Im-3m V(110) on Fm-3m PbSe(111) was studied in ML-r²SCAN+rVV10 with HSE06 band edges (remark: this method failed a lab check), where its φBn equals -0.47 eV. Within ML-r2SCAN, BaGeV2O8 (C2/m) (remark: without LO-TO splitting) is found to have a highest Γ-point phonon frequency of 984 cm-1. Within ML-HSE06, OsSn(BO3)2 (R-3) is found to have a predicted E_gap of 2.88 eV. crystalline Ru3Zr on amorphous Al2O3 was studied in ML-r2SCAN (remark: a learned potential made the glass), where its unrelaxed work of separation equals 3.02 J/m2. Within ML-r²SCAN with HSE06's shift, amorphous Al2O3–SiO2–Y2O3 (68.7 mol% Al2O3, 26.1 mol% SiO2, 5.2 mol% Y2O3) (remark: a learned potential made the glass; this method failed a lab check) is found to have a predicted Tauc gap of 5.95 eV. Within ML-r²SCAN with HSE06 band edges, interstitial Na in BaF2 (Fm-3m) (remark: further charges may be stable) is found to have a (1+/0) CTL above the VBM of 7.97 eV. Ta6V8Ge3C10Ga3 (Pm) was studied in ML-r2SCAN, where its predicted E_gap equals 0.00 eV. Within ML-r²SCAN+rVV10 with HSE06 band edges, Fm-3m ScSe(100) on P63/mmc WS2(0001) (remark: this method failed a lab check) is found to have a φBn of 0.32 eV. Hg3SeS2 (Pnma) was studied in ML-HSE06, where its predicted E_gap equals 0.43 eV. HfZrMnO6 (C2/m) was studied in ML-HSE06, where its εs equals 26.0. Al_Ti in ordered PbZr0.5Ti0.5O3 (R3m) (Δμ at the growth limit of lowest defect ΔHf) was studied in ML-r²SCAN with HSE06 band edges (remark: further charges may be stable), where its formation energy for EF in the middle of the band gap equals -0.13 eV. Within ML-HSE06, Tb3Gd2S2O10F3 (P21/m) is found to have an εs of 13.2.